Machine-learning estimates, not calculations

When the tetragonal SnO(001)/orthorhombic ZnGeN2(010) interface is calculated with ML-r2SCAN+rVV10, the work per unit area to separate the interface into two free surfaces is 0.92 J/m2.
We ran ML-r2SCAN+rVV10 on the tetragonal SrTiN2(001)/orthorhombic Sr2Sn(001) interface and found that its work per unit area to separate the interface into two free surfaces is 0.56 J/m2.
We ran ML-r2SCAN+rVV10 on the orthorhombic NbB(010)/tetragonal MgF2(101) interface (remark: this method failed a lab check: work of separation) and found that its work per unit area to separate the interface into two free surfaces is 0.92 J/m2.
We ran ML-r2SCAN+rVV10 on P63/mmc La(0001) on Pm-3m ZrRh3(111) and found that its work per unit area to separate the interface into two free surfaces is 3.64 J/m2.
When P-6m2 TaN(10-10) on R-3 MgPSe3(0001) is calculated with ML-r2SCAN+rVV10 (remark: this method failed a lab check: work of separation), the work per unit area to separate the interface into two free surfaces is 0.3 J/m2.
We ran ML-r2SCAN+rVV10 on the MAX-phase Ti2GaN(0001)/tetragonal Sn(100) interface and found that its work per unit area to separate the interface into two free surfaces is 3.33 J/m2.
We ran ML-r2SCAN+rVV10 on the monoclinic LaNbO4(22-1)/orthorhombic Ag3AsS4(010) interface and found that its work per unit area to separate the interface into two free surfaces is 0.74 J/m2.
We ran ML-r2SCAN+rVV10 on R-3m PdCoO2(01-12) on Pnma BaCeO3(001) (remark: this method failed a lab check: work of separation) and found that its work per unit area to separate the interface into two free surfaces is 1.58 J/m2.
When the hexagonal TaS2(0001)/cubic C(111) interface is calculated with ML-r2SCAN+rVV10 (remark: this method failed a lab check: work of separation), the work per unit area to separate the interface into two free surfaces is 1.38 J/m2.
When Cmcm Zr3AlN(021) on Fm-3m LiCl(100) is calculated with ML-r2SCAN+rVV10 (remark: this method failed a lab check: work of separation), the work per unit area to separate the interface into two free surfaces is 0.71 J/m2.
We ran ML-r2SCAN+rVV10 on the orthorhombic GeSe(100)/cubic NaCl(100) interface and found that its work per unit area to separate the interface into two free surfaces is 0.24 J/m2.
We ran ML-r2SCAN+rVV10 on the L10 MnPt(101)/trigonal SrMg2Bi2(0001) interface (remark: this method failed a lab check: work of separation) and found that its work per unit area to separate the interface into two free surfaces is 1.56 J/m2.